Estimated by a model fitted to DFT

| Formula | System | Method | Remark | Result |
|---|---|---|---|---|
| monoclinic HfO2 | (Na_Hf + Y_Hf) complex | ML-HSE06 | shallow levels aren't counted | charge-state transition level (-2/-4) referenced to the VBM 2.02 eV |
| m-O2Zr | (W_Zr + Cl_i) complex | ML-HSE06 | shallow levels aren't counted | charge-state transition level (-2/-3) referenced to the VBM 5.16 eV |